Estimates, from a fitted model

Each compound, then its ML-estimated band gap energy [eV]
VMo0.6W0.4O5: 1.53
P2Te2Se: 1.17
CdInGaTe4: 1.50
CsCaSb3O9: 3.89
Cl2GeO4: 4.30
Pb0.52Sn0.48Se: 0.19
Cd2AgPO4 (Pbam): 2.69
iridium triselenide (IrSe3): 0.64
NaMgAlO3: 6.05
CaLaPO: 1.74
RbHg4In5Se12: 1.49
PbSSb2O9: 3.81
SmLuO3: 5.45
LiMgP0.8V0.2O4 (Pnma): 4.01
Gd0.42Lu0.58VO4: 3.63
Cs2ZnAgC5N5O5: 4.06
MgGeAs2 (I-42d): 1.50
Rb2SnF5.64Cl0.36: 6.22
Li6Si2S7: 4.12
PbTe0.55Se0.35S0.06Mo0.04: 0.30
Rh7O5F11: 1.95
Cd1.6Sr0.4Os2O7: 0.23
K4Cd0.08Zn0.92P2: 1.59
Eu2FeGe2S6O: 2.03